Approximate values from a learned model for possibly hypothetical materials:

amorphous Ta49B21P18H12 at 2.463 g/cm³ / ML-r²SCAN+rVV10 (remark: a learned potential made the glass) / Young's modulus: 243 GPa